Read every value below as a machine-learned estimate of what the stated method would give, not as a calculation or measurement. Some random noise has been added.

Entry for the interface between Ag(111) and Ru-terminated RuSi(111) (caesium chloride structure) containing 0.67 ML of Cl (remark: not checked against measurements): ML-predicted r2SCAN relaxed film-substrate work of separation = 0.38 J m⁻².
As for the Rh(111)/LiTaO3(10-10) (lithium niobate structure) interface with 1.1e15 atoms/cm² of N (remark: not checked against measurements), the relaxed work of adhesion with ML-predicted r2SCAN comes out at 0.1 J m⁻².
ML-predicted HSE06 puts the capture energy (drop in energy on adding one neutral interstitial to the neutral cluster) for Hf at an interstitial site added to a dopant-vacancy complex of composition In3V in diamond-cubic Ge (Fd-3m, No. 227) at about 2.24 eV.
Checked the ML-predicted r2SCAN segregation energy for a substitutional B atom placed at the MoN-on-Si(110) interface (remark: an idealized interface) and got -0.9 eV.
For the impurity-modified work of separation for TaB(111) (CrB structure) covered first with 6.9 atoms of B per square nanometre and then with RuAl(110) (remark: not checked against measurements), the ML-predicted r2SCAN value is 4.2 J m⁻².
The predicted work of separation (relaxed separated slabs minus the joined interface, per unit area, with the impurity on its preferred side) for Pt(111) on O-terminated PtCoO2(0001) (delafossite structure) with an amount of B equivalent to 1/4 ML where the two meet (remark: not checked against measurements), using ML-predicted r2SCAN, is 2.1 J m⁻².
In the case of the Te_F–Ni_Ca complex in calcium fluoride (CaF2) (Fm-3m), the E_bind (neutral defects, isolated defects minus complex) from ML-predicted HSE06 is about 6.77 eV.
Evaluating the dopant segregation energy for the Zr_i defect at the boundary between Ge(110) and a film of Tl (hcp) (remark: an idealized interface) with ML-predicted r2SCAN gives about -2.4 eV.
The ML-predicted r2SCAN result for the relaxed separation work of Rh(111) bonded to HfO2(001) (tetragonal zirconia structure) with N at an areal density of 2.6 nm^-2 in between (remark: not checked against measurements) is about 0.7 J m⁻².
What does ML-predicted HSE06 give for the binding energy of the complex for neutral defects (positive = bound) of Bi on Si's site next to Sr on Si's site in zinc-blende SiGe (F-43m, an ordered alloy)? about 1.3 eV.
System: one Be atom in place of a host Si atom at the Si(110) face beneath a layer of NiGe (remark: an idealized interface); functional: ML-predicted r2SCAN; dopant segregation energy (positive if the dopant prefers the semiconductor interior to every interface site): about -1.90 eV.
In ML-predicted r2SCAN, the relaxed interfacial work of separation associated with an overlayer of Co(0001) on Li3PO4(110) (lithiophosphate structure) with B at 0.12 monolayer coverage at the buried interface (remark: not checked against measurements) is about 0.9 J m⁻².
In this work, the interstitial trapping energy for the H interstitial added to a vacancy with three Te on neighbouring lattice sites in Ge (remark: all defects neutral) at the ML-predicted HSE06 level is about 2.0 eV.
Using ML-predicted HSE06, we find that the E_b (neutral defects, positive if bound) for a defect pair of an interstitial Nb atom and an interstitial W atom in Si-I is 1.05 eV.
